At the ML-r²SCAN+rVV10 with HSE06 band edges level, the chromium aluminum carbide (0001) (P6<sub>3</sub>/mmc)/gallium antimonide (111)A (F-43m) contact, fit 3 (remark: this method failed a lab check) shows a hole Schottky barrier of 0.12 eV.

According to ML-r²SCAN+rVV10 with HSE06 band edges, the Y<sub>4</sub>C<sub>5</sub>(110) (Pbam)/Ba<sub>2</sub>V<sub>2</sub>S<sub>7</sub>(101) (P-1) contact (remark: this method failed a lab check) has a hole Schottky barrier of 1.69 eV.

According to ML-r²SCAN+rVV10 with HSE06 band edges, the aluminum(100) (Fm-3m)/zinc metaborate (100) (Fd-3m) contact (remark: this method failed a lab check) has a hole Schottky barrier of 4.51 eV.

According to ML-r²SCAN+rVV10 with HSE06 band edges, P63/mmc Cd(0001) on F-43m BeS(110) (remark: this method failed a lab check) has a hole Schottky barrier of 3.03 eV.

At the ML-r²SCAN+rVV10 with HSE06 band edges level, the titanium(0001) (P6<sub>3</sub>/mmc)/hafnium disulfide (0001) (P-3m1) contact (remark: this method failed a lab check) shows a hole Schottky barrier of 1.61 eV.

At the ML-r²SCAN+rVV10 with HSE06 band edges level, the FeNi<sub>3</sub>(100) (Pm-3m)/lead chlorofluoride (001) (P4/nmm) contact, fit 2 (remark: this method failed a lab check) shows a hole Schottky barrier of 3.30 eV.

At the ML-r²SCAN+rVV10 with HSE06 band edges level, the NiMnSb(110) (F-43m)/cadmium selenide (10-10) (P6<sub>3</sub>mc) contact (remark: this method failed a lab check) shows a hole Schottky barrier of 1.42 eV.

At the ML-r²SCAN+rVV10 with HSE06 band edges level, the nickel monoboride (010) (Cmcm)/indium fluoride (01-12) (R-3c) contact, fit 2 (remark: this method failed a lab check) shows a hole Schottky barrier of 5.20 eV.

At the ML-r²SCAN+rVV10 with HSE06 band edges level, the niobium(100) (Im-3m)/strontium pyroniobate (010) (Cmc2<sub>1</sub>) contact (remark: this method failed a lab check) shows a hole Schottky barrier of 4.06 eV.

At the ML-r²SCAN+rVV10 with HSE06 band edges level, P63/mmc Hf(10-11) on Cm ScAl3N4(010) [wurtzite (11-20)] (remark: this method failed a lab check) shows a hole Schottky barrier of 3.21 eV.

According to ML-r²SCAN+rVV10 with HSE06 band edges, the ditungsten boride (001) (I4/mcm)/bismuth telluride (0001) (R-3m) contact (remark: this method failed a lab check) has a hole Schottky barrier of 0.91 eV.

At the ML-r²SCAN+rVV10 with HSE06 band edges level, the titanium(10-10) (P6<sub>3</sub>/mmc)/barium ditelluride (101) (I4/mcm) contact (remark: this method failed a lab check) shows a hole Schottky barrier of 0.45 eV.